These calculated values have been blurred a little, so none is exact

Q: What does approximate HSE06 hybrid DFT give for a Sr-for-La substitution complexed with an Al monovacancy in rhombohedral LaAlO₃ (remark: the host may rearrange around Sr_La–v_Al(+1); a lower state of Sr_La–v_Al(+1) may be missing; the host may rearrange around Sr_La–v_Al(0))?
A: The E(+/0) - E_VBM is 1.02 eV.

Q: What does approximate HSE06 hybrid DFT give for a Cl-for-S substitution complexed with a Re-for-Mo substitution in molybdenite (MoS₂) [#194]?
A: The E(2+/+) - E_VBM is -0.05 eV.

Task: estimate the approximate HSE06 hybrid DFT result for a F-for-O substitution complexed with a F-for-O substitution in theta-Al₂O₃.
Answer: E(0/-) - E_VBM 6.86 eV

Q: What does approximate HSE06 hybrid DFT give for Be on C's site in C [Fd-3m]?
A: The E(0/-) - E_VBM is 1.48 eV.

Q: What does approximate HSE06 hybrid DFT give for a Lu-for-Hf substitution complexed with a Ta-for-Hf substitution in monoclinic HfO₂?
A: The E(0/-) - E_VBM is 5.03 eV.

Task: estimate the approximate HSE06 hybrid DFT result for C on S's site next to C on S's site in 2H-WS2 [P63/mmc].
Answer: E(0/-) - E_VBM -0.02 eV

Task: estimate the approximate HSE06 hybrid DFT result for an Al-for-Zr substitution complexed with a Ga-for-Hf substitution in monoclinic HfZrO₄ [#7] (alloy with ordered site occupancy) (remark: some electrons of Al_Zr–Ga_Hf(-4) may be the host's own; the host may rearrange around Al_Zr–Ga_Hf(-4)).
Answer: E(2-/4-) - E_VBM 5.34 eV

Q: What does approximate HSE06 hybrid DFT give for a Be-for-Al substitution complexed with a C-for-As substitution in AlAs (remark: Be_Al–C_As(0) may not be converged)?
A: The E(0/-) - E_VBM is -0.07 eV.

Q: What does approximate HSE06 hybrid DFT give for a Be-for-Al substitution complexed with a Ca-for-Al substitution in AlN (remark: the host may rearrange around Be_Al–Ca_Al(+1))?
A: The E(+/0) - E_VBM is 0.51 eV.

Q: What does approximate HSE06 hybrid DFT give for a F-for-O substitution complexed with a N-for-O substitution in monoclinic ZrO₂ [#14]?
A: The E(3+/0) - E_VBM is 1.39 eV.

Q: What does approximate HSE06 hybrid DFT give for Al on Ti's site next to a vacancy of O in rutile TiO2 [P42/mnm] (remark: sensitive to the host's soft mode)?
A: The E(+/0) - E_VBM is 3.18 eV.

Q: What does approximate HSE06 hybrid DFT give for a Ge-for-Si substitution complexed with a N monovacancy in β-Si₃N₄?
A: The E(+/0) - E_VBM is 3.11 eV.

Q: What does approximate HSE06 hybrid DFT give for a monovacancy in Si?
A: The E(0/-) - E_VBM is 0.74 eV.

Task: estimate the approximate HSE06 hybrid DFT result for an In-for-Ga substitution complexed with an As monovacancy in GaAs.
Answer: E(+/-) - E_VBM 1.14 eV

Q: What does approximate HSE06 hybrid DFT give for an Al-for-Si substitution complexed with a La-for-Hf substitution in hafnon (HfSiO₄) (remark: Al_Si–La_Hf can rearrange into a lower defect)?
A: The E(0/-) - E_VBM is 0.18 eV.

Task: estimate the approximate HSE06 hybrid DFT result for a N-for-O substitution complexed with an O monovacancy in hexagonal La₂O₃ [#164] (remark: a level of N_O–v_O may be missing).
Answer: E(0/-) - E_VBM 4.15 eV

Q: What does approximate HSE06 hybrid DFT give for a S-for-C substitution complexed with a vanadium-for-Si substitution in 4H-SiC?
A: The E(2+/+) - E_VBM is 1.21 eV.

Task: estimate the approximate HSE06 hybrid DFT result for a Be-for-Ga substitution complexed with a Be-for-Ga substitution in β-Ga₂O₃ (remark: the host may rearrange around Be_Ga–Be_Ga(+1)).
Answer: E(+/0) - E_VBM 1.04 eV

Q: What does approximate HSE06 hybrid DFT give for a N-for-O substitution complexed with an O monovacancy in MgO?
A: The E(2+/+) - E_VBM is 1.54 eV.

Q: What does approximate HSE06 hybrid DFT give for a Cl-for-O substitution complexed with an interstitial H atom in cuprite Cu₂O?
A: The E(0/-) - E_VBM is 1.63 eV.

Task: estimate the approximate HSE06 hybrid DFT result for N on O's site next to interstitial F in InGaZnO4 [P2/m] (an ordered alloy) (remark: N_O–F_i(+2) can rearrange into a lower defect; N_O–F_i(+1) can rearrange into a lower defect; the host may rearrange around N_O–F_i(+1); N_O–F_i can rearrange into a lower defect).
Answer: E(2+/+) - E_VBM 0.3 eV

Task: estimate the approximate HSE06 hybrid DFT result for a Si-for-Y substitution in cubic Y₂O₃ [#206] (remark: some electrons of Si_Y(-2) may be the host's own).
Answer: E(-/2-) - E_VBM 5.89 eV

Task: estimate the approximate HSE06 hybrid DFT result for Al on Zn's site next to Cl on S's site in zinc-blende ZnS [F-43m] (remark: Al_Zn–Cl_S(+2) is lower with its parts further apart; the host may rearrange around Al_Zn–Cl_S(0)).
Answer: E(2+/0) - E_VBM 2.46 eV

Task: estimate the approximate HSE06 hybrid DFT result for N on O's site next to S on O's site in wurtzite ZnO [P63mc] (remark: N_O–S_O can rearrange into a lower defect).
Answer: E(+/0) - E_VBM 0.79 eV

Q: What does approximate HSE06 hybrid DFT give for a Sb-for-Si substitution complexed with a Si monovacancy in zinc blende SiGe (alloy with ordered site occupancy) (remark: Sb_Si–v_Si(-1) can rearrange into a lower defect; Sb_Si–v_Si(-2) can rearrange into a lower defect; Sb_Si–v_Si can rearrange into a lower defect)?
A: The E(-/2-) - E_VBM is 0.4 eV.

Q: What does approximate HSE06 hybrid DFT give for an Al-for-Si substitution complexed with an interstitial H atom in sinoite (Si₂N₂O)?
A: The E(+/0) - E_VBM is 0.5 eV.

Task: estimate the approximate HSE06 hybrid DFT result for a Fe-for-Ga substitution complexed with a Ga interstitial in GaN (remark: Fe_Ga–Ga_i(+2) has rearranged away from the named sites; Fe_Ga–Ga_i(+1) has rearranged away from the named sites).
Answer: E(2+/+) - E_VBM 1.52 eV

Q: What does approximate HSE06 hybrid DFT give for a Si-for-In substitution complexed with an In monovacancy in bixbyite In₂O₃ [#206] (remark: the host may rearrange around Si_In–v_In(+2); the host may rearrange around Si_In–v_In(+1))?
A: The E(2+/+) - E_VBM is 1.01 eV.

Q: What does approximate HSE06 hybrid DFT give for B on Si's site next to Sn on Si's site in alpha-quartz SiO2 [P3221]?
A: The E(0/-) - E_VBM is 2.05 eV.

Task: estimate the approximate HSE06 hybrid DFT result for a Be-for-B substitution complexed with an interstitial H atom in zinc blende BN.
Answer: E(0/2-) - E_VBM 5.14 eV

Task: estimate the approximate HSE06 hybrid DFT result for Zn on Ga's site next to a vacancy of As in CuAu-I ordered InGaAs2 [P-4m2] (an ordered alloy).
Answer: E(2+/0) - E_VBM 0.02 eV

Q: What does approximate HSE06 hybrid DFT give for an As-for-Ge substitution in rutile GeO₂ [#136]?
A: The E(+/-) - E_VBM is 3.88 eV.